KCuZnTiSe3S (space group Ama2) by ML-HSE06+D3 => predicted band gap 2.48 eV
Ca3WInAs5 (space group P-1) by ML-HSE06 => predicted band gap 0.27 eV
Cd2SiAl3S8 (space group #166) by ML-HSE06 => predicted band gap 0.29 eV
Ge5H4N4O (space group #72) by ML-HSE06 => predicted band gap 3.45 eV